Bi₂S₂ICl (space group P3m1)
functional: ML-r2SCAN+rVV10 shifted to the HSE06 gap
n(0): 2.82

Ca5SeO4 (space group C2/m)
functional: ML-r2SCAN meta-GGA
hole-polaron mass m_pol: 2.25 mₑ

BiCoTeO6 (space group P-31c)
functional: ML-HSE06, of the electrons alone, at long wavelengths
index of refraction: 2.24

cubic SrSe (100) covered by trigonal AgScSe₂ (101̄2)
functional: ML-r2SCAN+rVV10
interface dipole Δ: 1.34 eV

RhSbSe (space group P2₁3), substitutional Cl on the Se site
functional: ML-HSE06 hybrid DFT
remark: further charges may be stable
charge-state transition level (+/0) under the CBM: 0.03 eV

ScFe₃N (space group Pm3̄m)
functional: ML-r2SCAN meta-GGA
B: 138 GPa

NbRh₅In₄ (space group P4/mmm)
functional: ML-r2SCAN meta-GGA
Debye temperature (ΘD): 325 K

Cu2Pa4O11 (space group C2/c)
functional: ML-r2SCAN+rVV10 shifted to the HSE06 gap
Abbe number (νd): 16.7

Pt₄Sb₂Bi₃ (space group C2/m)
functional: ML-r2SCAN meta-GGA
interband ε2 at 1.25 eV: 41.2

BaMn₃RuF₁₁ (space group P6₃)
functional: ML-r2SCAN+SOC
valence-band spin-splitting energy: 1.44 meV

Cu₇Co₂In₃ (space group Cmmm)
functional: ML-r2SCAN meta-GGA
C66: 63.1 GPa

MnRh₃Mg₄ (space group Pmmm)
functional: ML-r2SCAN meta-GGA
d ln M/d ln V: 0.43

Mg₂SF₂ (space group Ibam)
functional: ML-r2SCAN meta-GGA
estimated volume deformation potential of the band gap aV: -4.18 eV

Hf2AlSi (space group Aea2)
functional: ML-r2SCAN meta-GGA
energy of the lowest plasmon mode: 17.6 eV

GeSi₇C₈ (space group R3m)
functional: ML-r2SCAN+SOC
conduction-electron spin splitting: 0.0 meV

InTeCl (space group P2₁/c), at 300 kelvin
functional: ML-r2SCAN+rVV10
phonon thermal conductivity (κph): 1.02 W/(m K)

La₂AuZn₁₆ (space group R3m)
functional: ML-r2SCAN meta-GGA
ρλ along the most favorable axis: 20.4 ×10⁻¹⁶ Ω m²

RbAu(IO₃)₄ (space group C2)
functional: ML-r2SCAN meta-GGA
vibrational free energy F_vib at T = 50 K: 61.0 meV atom⁻¹

FeCu3 (space group Cmmm)
functional: ML-r2SCAN meta-GGA
vibrational free energy F_vib at T = 50 K: 33.0 meV atom⁻¹

WCoRhPd (space group Pmmm)
functional: ML-r2SCAN meta-GGA
Poisson's ratio (μ): 0.286

CoPt₅Pd₁₂ (space group P2₁/m)
functional: ML-r2SCAN meta-GGA
spin polarization of the density of states at the Fermi level: -42 %

LaY₂Cr₃Se₃O₁₈ (space group C2/c)
functional: ML-r2SCAN+U
maximum phonon frequency: 850 cm⁻¹

Cs₂Mg₃Cl₈ (space group R3̄m)
functional: ML-r2SCAN shifted to the HSE06 gap
η_max of an ideal 0.5 μm thick solar cell (direct transitions only): 0.0 %

Hf24MgZr7N25 (space group I-43m)
functional: ML-HSE06 hybrid DFT
volume: 12.6 A^3/atom

SrAg₂Ru₃ (space group C2/m)
functional: ML-r2SCAN meta-GGA
reflectivity at 650 nm: 58.9 %

Cs₂Sc₂Bi₂Te (space group I4/mmm)
functional: ML-HSE06 hybrid DFT
estimated SOC-corrected band gap: 0.09 eV

Bi₂UO₆ (space group Pca2₁)
functional: ML-r2SCAN meta-GGA
hydrostatic charge coefficient dh (absolute value): 27.28 pC/N

C₁₄Li₁₄CdN₈ (space group P1̄)
functional: ML-r2SCAN+rVV10
pressure coefficient of the band gap dE_g/dP: -27 meV/GPa

Mg4CoAg2Al (space group R-3m)
functional: ML-r2SCAN meta-GGA
Re(ε) at 633 nm: -14.9

Sn (100)–rock salt-type LiF (110) interface
functional: ML-r2SCAN+rVV10
equilibrium interfacial distance d0: 3.01 Å

ThNiN₂ (space group Amm2)
functional: ML-r2SCAN+rVV10
cohesive energy: 6.35 eV/atom

KCa₂O₂I (space group P6₂22)
functional: ML-r2SCAN+rVV10
effective mass of electrons in the (001) plane: 0.46 mₑ